Surrogate-model predictions

| compound | method | remark | result |
|---|---|---|---|
| Zr(0001) deposited on Al-terminated γ-LiAlO2-type LiAlO2(101) | surrogate r2SCAN+rVV10 | this method failed a lab check: a work of adhesion's change between two substrates | separation work 2.36 J m-2 |
| AgAlS2(110) [I-42d] covered by AuZn(100) [Pm-3m] | surrogate r2SCAN+rVV10 | this method failed a lab check: work of separation | ideal work of separation (W_sep) 1.15 J m-2 |
| FePd(101) [P4/mmm] covered by Nb(111) [Im-3m] | surrogate r2SCAN+rVV10 | - | ideal work of separation (W_sep) 3.59 J m-2 |
| Bi2GeTe4(0001) [R-3m] covered by HoHg(111) [Pm-3m] | surrogate r2SCAN+rVV10 | this method failed a lab check: work of separation | ideal work of separation (W_sep) 2.17 J m-2 |
| Cu2GeS3(010) [Cc] covered by Ca2Si(011) [Pnma] | surrogate r2SCAN+rVV10 | - | ideal work of separation (W_sep) 1.73 J m-2 |
| MgRh2O4(110) [Fd-3m] covered by RuAl(110) [Pm-3m] | surrogate r2SCAN+rVV10 | this method failed a lab check: work of separation | ideal work of separation (W_sep) 3.42 J m-2 |
| Ta(110) [Im-3m] covered by Pd2B(010) [Pnnm] | surrogate r2SCAN+rVV10 | - | ideal work of separation (W_sep) 4.32 J m-2 |
| Bi2Al4O9(100) [Pbam] covered by HgCdTe2(100) [P-4m2] [zincblende (110)] | surrogate r2SCAN+rVV10 | - | ideal work of separation (W_sep) 0.24 J m-2 |
| C2/m As2Te3(001) on F-43m AlP(110) | surrogate r2SCAN+rVV10 | - | ideal work of separation (W_sep) 0.45 J m-2 |
| RbBr(100) [Fm-3m] covered by Ti6O(10-10) [P-31c] | surrogate r2SCAN+rVV10 | this method failed a lab check: work of separation | ideal work of separation (W_sep) 0.66 J m-2 |
| CaMg2N2(0001) [P-3m1] covered by NbAs2(20-1) [C2/m] | surrogate r2SCAN+rVV10 | this method failed a lab check: work of separation | ideal work of separation (W_sep) 1.02 J m-2 |
| P63/mmc Zr(0001) on P42/mnm MnO2(110) | surrogate r2SCAN+rVV10 | this method failed a lab check: work of separation | ideal work of separation (W_sep) 4.59 J m-2 |
| Nb5Se4(110) [I4/m] covered by Ta3Al2C(100) [P4_132] | surrogate r2SCAN+rVV10 | - | ideal work of separation (W_sep) 2.24 J m-2 |
| LiPb(01-12) [R-3m] covered by PdCoO2(01-12) [R-3m] | surrogate r2SCAN+rVV10 | - | ideal work of separation (W_sep) 1.92 J m-2 |
| V(110) deposited on TaN-terminated ε-Fe2N-type Ta2N(11−21) | surrogate r2SCAN+rVV10 | this method has passed no lab check, and failed one on pairs that react | separation work 4.62 J m-2 |
| P42/mmc PtS(110) on Pmn21 Cu2CdSiS4(110) | surrogate r2SCAN+rVV10 | - | ideal work of separation (W_sep) 0.88 J m-2 |